an ML model of the study of a defect (r²SCAN, against HSE06's band edges) predicts that interstitial B in C10H13NO5Rh [P-1] (remark: further charges may be stable) has a formation energy of the defect with the Fermi level at mid-gap, under growth conditions that favour it of 4.9 eV.
ML-r²SCAN+rVV10 with HSE06 band edges gives Fm-3m BaF2(111) on P63/mmc MoTe2(0001) a valence band offset ΔE_v (positive if lower in MoTe2) of -4.0 eV.
ML-r²SCAN+rVV10 with HSE06 band edges predicts that a N-on-S substitution in Cs3TaS4 [#62] (remark: further charges may be stable) has a transition level ε(0/1-) measured from the VBM of 1.5 eV.
ML-HSE06 predicts that LaInO3 [R-3c] has a high-frequency dielectric constant of 4.2.
ML-r²SCAN+U, with HSE06's ε∞ gives La3Co5Bi10O27 [#8] a low-frequency dielectric constant of 44.
ML-r²SCAN predicts that CuFeCr4S8 [#216] has a low-frequency dielectric constant of 15.
ML-r²SCAN+rVV10 with HSE06 band edges gives the K self-interstitial in KYS2 [#166] (growth conditions giving the lowest defect formation energy) (remark: further charges may be stable) a formation energy with the Fermi level at midgap of 0.9 eV.
ML-r²SCAN+rVV10 gives Na2InAlSe4 [#82] a bulk modulus B_0 of 31 GPa.
ML-r²SCAN+rVV10 gives Cl5Ge3 [P63/mcm] an estimated bandgap energy of 0.2 eV.
ML-r²SCAN+rVV10 gives a neutral missing Mg atom in Y7Hf2Mg2VS18 [#2] (μ_Mg at the Mg-rich limit) a defect formation energy of 4.3 eV.
ML-r²SCAN predicts that the (10-10) surface plane of Co3Pt [#194] has a vacuum work function of 4.9 eV.
ML-r²SCAN with HSE06 band edges predicts that Ni2B on F-terminated diamond(111) (remark: this method failed a lab check) has an n-type Schottky barrier of 0.9 eV.